Estimates from a network trained on simulations for possibly hypothetical materials:

Calculations on KLuMg6S8 (space group C2) with ML-r²SCAN+SOC yield a CB spin splitting of 0.0 meV.
With ML-r²SCAN+SOC, we obtain for C6H5CrOS (space group P2_12_12_1) a CB spin splitting of 0.1 meV.
With ML-r²SCAN+SOC, we obtain for C16H20BrN (space group P21) a CB spin splitting of 0.1 meV.
Calculations on BeIBr (space group Ima2) with ML-r²SCAN+SOC yield a CB spin splitting of 0.4 meV.
Calculations on Cs6AuH2Br3 (space group C2/m) with ML-r²SCAN+SOC yield a CB spin splitting of 0.0 meV.
Calculations on Nb3Br9Zr3O2 (space group P2_12_12_1) with ML-r²SCAN+SOC yield a CB spin splitting of 0.9 meV.
Calculations on K2Hg2MoO6 (space group C2/m) with ML-r²SCAN+SOC yield a CB spin splitting of 0.0 meV.
Calculations on InI2Cl (space group P1) with ML-r²SCAN+SOC yield a CB spin splitting of 18.2 meV.
With ML-r²SCAN+SOC, we obtain for ordered Hg0.5Cd1.5AsBr (space group Pmma) a CB spin splitting of 0.0 meV.
Calculations on CuGaAl4Se8 (space group P-42m) with ML-r²SCAN+SOC yield a CB spin splitting of 0.0 meV.
Calculations on Li2ZnSiSe4 (space group I-4) with ML-r²SCAN+SOC yield a CB spin splitting of 0.0 meV.
Calculations on Y4MnInP3Se15 (space group Cc) with ML-r²SCAN+SOC yield a CB spin splitting of 0.4 meV.
With ML-r²SCAN+SOC, we obtain for Ca(BF4)(SbF6) (space group P-62m) a CB spin splitting of 0.0 meV.
Calculations on SrMgLaBiO6 (space group Pc) with ML-r²SCAN+SOC yield a CB spin splitting of 0.0 meV.
With ML-r²SCAN+SOC, we obtain for BaTcF6 (space group R-3m) a CB spin splitting of 0.0 meV.
Calculations on Cs2S2O6 (space group P6_3mc) with ML-r²SCAN+SOC yield a CB spin splitting of 0.0 meV.
With ML-r²SCAN+SOC, we obtain for Fr6Rb3Ta3Te13Se2 (space group I-42m) a CB spin splitting of 0.1 meV.
With ML-r²SCAN+SOC, we obtain for GdTlTcTeHBr7 (space group C2) a CB spin splitting of 8.1 meV.
Calculations on KCdI2Cl (space group P2_1/m) with ML-r²SCAN+SOC yield a CB spin splitting of 0.0 meV.
With ML-r²SCAN+SOC, we obtain for Ra2ZnF6 (space group I4/mmm) a CB spin splitting of 0.0 meV.
Calculations on SrCu2S2 (space group I4/mmm) with ML-r²SCAN+SOC yield a CB spin splitting of 0.0 meV.
Calculations on K3Ba2Cl7 (space group I4/mmm) with ML-r²SCAN+SOC yield a CB spin splitting of 0.0 meV.
With ML-r²SCAN+SOC, we obtain for Rb2PbGeCl6 (space group C2/m) a CB spin splitting of 0.0 meV.
With ML-r²SCAN+SOC, we obtain for AcH(CN2) (space group P2_1/m) a CB spin splitting of 0.0 meV.